Estimates from a network trained on simulations for materials that may not exist (not first-principles results):

| Crystal | Symmetry | Method | Estimated band gap [eV] |
|---|---|---|---|
| Ti2NiPdPt11O | I4/mmm | ML-r²SCAN | 0.00 |